According to ML-RPBE, the FeMg₄(121) surface (No. 87) has a carbon adsorption energy calculated with the RPBE functional of 2.38 eV.

At the ML-RPBE level, the GePtIn(111) surface (No. 216) shows an adsorption energy of CO calculated with the RPBE functional of -0.34 eV.